Estimates, from a fitted model

# ML-estimated effective electron mass [m₀]; ML-estimated fundamental gap [electron volts]; ML-estimated Debye temperature θ_D [K]
NaBr₀.₈Cl₀.₂ is 0.370 7.01 232
Sr3TmB0.75Bi2.25O9 is 0.74 3.25 302
FeScMgSb₄O₁₀ is 1.18 2.12 357
AlI is 0.478 2.21 172
CoGa₄Zn₂KSe₁₀ is 1.02 2.12 229
PrIn₃Te₆ is 0.286 0.63 170
Ga0.96Al0.04N is 0.213 3.42 633